These calculated values have been blurred a little, so none is exact.

We report the approximate HSE06 transition level above valence band (+3/+2) for Mo on In's site next to Zr on In's site in bixbyite In2O3 (Ia-3) as about 1.8 eV.
What does approximate r2SCAN give for the migration barrier (within the (0 0 1) plane) of interstitial Cu diffusion in hexagonal La₂O₃ (P-3m1, trigonal, q = +2, unpaired electrons: 1) (remark: The lowest form's or the saddle's largest moves, in the smaller cell and then in HSE06, add up to over 0.8 Å, so HSE06's value is less sure)? about 0.5 eV.
The predicted transition level above valence band (+5/+1) for a complex of a C substitutional on O and a Si substitutional on Ga in monoclinic Ga₂O₃ (remark: C_O–Si_Ga(+5) may not be converged), using approximate HSE06, is about 2.0 eV.
Result for a complex of an Al substitutional on Ga and a S substitutional on O in monoclinic Ga₂O₃ (remark: the host may rearrange around Al_Ga–S_O(+4); S_O(+4) may not be converged; the host may rearrange around S_O(+4)), approximate r2SCAN level, binding energy (positive if they attract) (Al_Ga(0) + S_O(+4) → Al_Ga–S_O(+4)): about -0.06 eV.
Entry for interstitial H next to interstitial H in HfZrO4 (Pc, an ordered alloy): approximate HSE06 binding energy (positive if they attract) (Fermi level at the host's own trapped hole's level) = 0.12 eV.
If approximate HSE06 is used for the Ge-on-Si(110) heterointerface, the resulting valence band offset (Ge less Si) is about 0.79 eV.
In the case of carbon occupying the silicon site at the interface of GaP grown on (001)-oriented silicon (impurity sheet density 1.69×10¹⁴ cm⁻²), the segregation energy (from the interior of Si) from approximate HSE06 is -0.40 eV.
In the approximate r2SCAN description of a complex of a C substitutional on O and a F substitutional on O in corundum (Al₂O₃) (remark: C_O–F_O(-1) has rearranged away from the named sites), the binding energy (positive if they attract) (C_O(-2) + F_O(+1) → C_O–F_O(-1)) is about 1.9 eV.
